Provenance: each value below was estimated by a machine-learned model emulating the named method, and none was calculated or measured. Some random noise has been added.

Our estimated DFT (r2SCAN) estimate of the relaxed adhesion energy (work per area to split the interface, minimized over which surface keeps the impurity) for the Tl(0001)/W2C(101) interface with a sheet density of 1.3e15 Cl atoms per cm² (remark: not checked against measurements) is 1.52 J/m².
Using estimated r2SCAN+rVV10, we find that the relaxed work of adhesion for the In(101)/Al-terminated LiAlO2(101) stack with 3.6e14 atoms/cm² of Si between the layers (remark: this method failed a lab check: a work of adhesion's change between two substrates) is 1.0 J/m².
The estimated DFT (r2SCAN) functional places the film-substrate work of separation (including relaxation, with the impurity remaining on the surface where it is more stable) for the Bi(0001)/NiSi(111) boundary decorated with Zr at an areal density of 4.4 nm^-2 (remark: not checked against measurements) at 1.71 J/m².
[estimated DFT (r2SCAN)] The relaxed work of separation (impurity left on the energetically preferred surface) for a layer of RuAl(110) on a substrate of Sr-terminated SrHfO3(101) with 5.3 atoms of S per square nanometre sandwiched between them (remark: not checked against measurements) is 0.3 J/m².
In this work, the relaxed work of separation (impurity left on the energetically preferred surface) for Au(001) on IrO2(100) with P at 1 monolayer coverage trapped beneath the film (remark: this method has passed no lab check, and failed one on pairs that react) at the estimated r2SCAN+rVV10 level is about 1.7 J/m².
